Machine-learning estimates, not calculations

wurtzite GaN [P63mc], Cl on N's site next to Ti on Ga's site by surrogate HSE06 (remark: shallow levels aren't counted) -> transition level below conduction band (+3/+2) 1.72 eV
alpha-aluminum(III) oxide [R-3c], complex formed by an interstitial nitrogen atom and yttrium substituting for aluminum by ML-estimated HSE06 (remark: shallow levels aren't counted) -> transition level below conduction band (+2/+1) 6.64 eV
wurtzite zinc monoxide, complex formed by an interstitial carbon atom and tin substituting for zinc by ML-HSE06 (remark: shallow levels aren't counted) -> transition level below conduction band (+3/+2) 2.01 eV
tetragonal hafnium(IV) silicate [I41/amd], complex formed by chlorine substituting for oxygen and arsenic substituting for hafnium by ML-predicted HSE06 (remark: shallow levels aren't counted) -> transition level below conduction band (+2/0) 3.98 eV
cubic yttrium sesquioxide [Ia-3], complex formed by zirconium substituting for yttrium and tantalum substituting for yttrium by ML-estimated HSE06 (remark: shallow levels aren't counted) -> transition level below conduction band (+3/+2) 1.44 eV
MgO [Fm-3m], Re on Mg's site next to Ti on Mg's site by estimated HSE06 (remark: shallow levels aren't counted) -> transition level below conduction band (+2/+1) 2.35 eV
anatase TiO2 [I41/amd], Sr on Ti's site next to a vacancy of Ti by estimated HSE06 (remark: shallow levels aren't counted) -> transition level below conduction band (-4/-6) 1.51 eV
monoclinic hafnium zirconate [Pc], complex formed by silicon substituting for zirconium and indium substituting for hafnium, ordered alloy by ML-predicted HSE06 (remark: shallow levels aren't counted) -> transition level below conduction band (0/-1) 4.46 eV
ferroelectric orthorhombic hafnium(IV) oxide, complex formed by tungsten substituting for hafnium and selenium substituting for oxygen by ML-estimated HSE06 (remark: shallow levels aren't counted) -> transition level below conduction band (+6/+4) 5.39 eV
zinc-blende AlAs [F-43m], F on As's site next to Sc on Al's site by ML-predicted HSE06 (remark: shallow levels aren't counted) -> transition level below conduction band (0/-2) 0.26 eV
hexagonal lanthanum sesquioxide, complex formed by silicon substituting for lanthanum and carbon substituting for oxygen by ML-HSE06 (remark: shallow levels aren't counted) -> transition level below conduction band (+5/+3) 2.53 eV
diamond cubic Si [Fd-3m], Bi on Si's site next to Pd on Si's site by estimated HSE06 (remark: shallow levels aren't counted) -> transition level below conduction band (+1/0) 0.64 eV
beta-trisilicon tetranitride, complex formed by phosphorus substituting for nitrogen and hafnium substituting for silicon by surrogate HSE06 (remark: shallow levels aren't counted) -> transition level below conduction band (+3/+2) 5.3 eV
rhombohedral lanthanum aluminium oxide [R-3c], complex formed by scandium substituting for lanthanum and copper substituting for lanthanum by surrogate HSE06 (remark: shallow levels aren't counted) -> transition level below conduction band (+2/+1) 5.11 eV
zinc-blende gallium monoarsenide [F-43m], complex formed by an interstitial nitrogen atom and indium substituting for gallium by ML-predicted HSE06 (remark: shallow levels aren't counted) -> transition level below conduction band (0/-1) 0.61 eV
2H-aluminium nitride, complex formed by zirconium substituting for aluminum and molybdenum substituting for aluminum by ML-HSE06 (remark: shallow levels aren't counted) -> transition level below conduction band (+3/+2) 4.28 eV
bixbyite diindium trioxide [Ia-3], complex formed by phosphorus substituting for oxygen and fluorine substituting for oxygen by ML-predicted HSE06 (remark: shallow levels aren't counted) -> transition level below conduction band (+6/+4) 1.51 eV